Estimated by a model fitted to DFT

{"formula": "monoclinic HfO2", "sg": "No. 14", "case": "hafnium-site titanium paired with an interstitial sodium atom (Ti_Hf–Na_i)", "xc": "surrogate DFT-HSE06", "remark": "shallow levels aren't counted", "ε(0/−) − Ev [eV]": 4.94}
{"formula": "HfZrO4", "sg": "No. 7", "case": "zirconium-site gallium paired with antisite oxygen on the hafnium sublattice (GaZr–OHf), compositionally ordered alloy", "xc": "ML-estimated DFT-HSE06", "remark": "shallow levels aren't counted", "ε(0/−) − Ev [eV]": 1.54}
{"formula": "4H-SiC", "sg": "P63mc", "case": "Sn on Si's site next to a vacancy of C", "xc": "estimated DFT-HSE06", "remark": "shallow levels aren't counted", "ε(−/2−) − Ev [eV]": 2.82}
{"formula": "c-BN", "case": "interstitial hydrogen atom paired with an interstitial lithium atom (H_i–Li_i)", "xc": "ML-predicted DFT-HSE06", "remark": "shallow levels aren't counted", "ε(2+/0) − Ev [eV]": 2.9}
{"formula": "c-Si", "case": "substitutional silver impurity paired with a substitutional boron impurity (AgSi–BSi)", "xc": "ML-DFT-HSE06", "remark": "shallow levels aren't counted", "ε(+/0) − Ev [eV]": 0.08}